These calculated values have been blurred a little, so none is exact

{"compound": "monoclinic HfO2", "system": "Mg substituting for Hf with substitutional Al on the Hf site as its nearest neighbour", "method": "approximate HSE06", "remark": "the host may rearrange around Al_Hf–Mg_Hf(0)", "neutral-state association energy [eV]": 1.15}
{"compound": "HfZrO4", "space_group": "Pc", "system": "La in place of one Hf atom next to a H interstitial, an ordered alloy", "method": "approximate HSE06", "binding energy for E_F pinned at mid-gap [eV]": 0.17}
{"compound": "wurtzite GaN", "space_group": "P63mc", "system": "Mg substituting for Ga in the first coordination shell of an interstitial F atom", "method": "approximate HSE06", "remark": "Mg_Ga–F_i can rearrange into a lower defect; F_i can rearrange into a lower defect", "binding energy associated with Mg_Ga(-1) + F_i(+1) → Mg_Ga–F_i(0) [eV]": 1.23}
{"compound": "θ-Al2O3", "system": "nearest-neighbor pair of nitrogen in place of one oxygen atom and magnesium at an aluminum site", "method": "approximate HSE06", "stabilization energy of the pair in Mg_Al(-1) + N_O(0) → Mg_Al–N_O(-1) [eV]": -0.49}
{"compound": "wurtzite AlN", "system": "S substituting for N immediately neighbouring substitutional Si on the Al site", "method": "approximate HSE06", "binding energy (Fermi level at the conduction band's bottom) [eV]": 1.48}
{"compound": "monoclinic ZrO2", "system": "complex of substitutional Al on the Zr sublattice and Sr at a Zr site", "method": "approximate HSE06", "pair binding energy (Al_Zr(-1) + Sr_Zr(-2) → Al_Zr–Sr_Zr(-3)) [eV]": 0.37}
{"compound": "4H-SiC", "system": "As_Si-C_Si complex", "method": "approximate HSE06", "binding energy, neutral complex from neutral partners [eV]": 0.02}
{"compound": "Si-I", "system": "S_Si-Se_Si pair", "method": "approximate HSE06", "Fermi-level-dependent binding energy at mid-gap [eV]": 1.87}
{"compound": "α-quartz SiO2", "system": "F at a site normally held by O immediately neighbouring one F atom in an interstitial position", "method": "approximate HSE06", "remark": "F_i can rearrange into a lower defect", "binding energy evaluated at the conduction band's bottom [eV]": -0.01}